Surrogate-model predictions

cubic HoS(100) on cubic Nb3Au(100) was studied in estimated r2SCAN+rVV10, where its work of separation per unit area equals 2.21 J/m².
tetragonal Li2CN2(101) on rhombohedral RbSmO2(0001) was studied in estimated r2SCAN+rVV10, where its work of separation per unit area equals 0.14 J/m².
Within estimated r2SCAN+rVV10, cubic Nb3Al2C(100) on cubic Sc3InN(100) is found to have a work of separation per unit area of 3.43 J/m².
Within estimated r2SCAN+rVV10, cubic GaSb(110) on tetragonal CdGeAs2(101) is found to have a work of separation per unit area of 0.69 J/m².
Within estimated r2SCAN+rVV10, Fm-3m NaCl(100) on Cmcm DyCl3(001) is found to have a work of separation per unit area of 0.15 J/m².
W(100) (Im-3m) on hexagonal NbN(10-10) was studied in estimated r2SCAN+rVV10, where its work of separation per unit area equals 4.04 J/m².
Within estimated r2SCAN+rVV10, cubic ScS(100) on tetragonal TiAl(101) is found to have a work of separation per unit area of 1.68 J/m².
Within estimated r2SCAN+rVV10, tetragonal TiGa3(001) on trigonal PbSb2O6(10-12) (remark: this method failed a lab check: work of separation) is found to have a work of separation per unit area of 2.37 J/m².
R-3m PtTe(0001) on I-42d AgInS2(101) was studied in estimated r2SCAN+rVV10 (remark: this method failed a lab check: work of separation), where its work of separation per unit area equals 0.41 J/m².
cubic CsF(100) on cubic RuSe2(100) was studied in estimated r2SCAN+rVV10, where its work of separation per unit area equals 0.28 J/m².
Within estimated r2SCAN+rVV10, orthorhombic Rb2Se3(110) on trigonal CaMg2Sb2(0001) is found to have a work of separation per unit area of 0.38 J/m².
the Re(0001)/rock salt-type TaN(110) interface was studied in estimated r2SCAN+rVV10 (remark: this method has passed no lab check, and failed one on pairs that react), where its interface separation energy equals 4.84 J/m².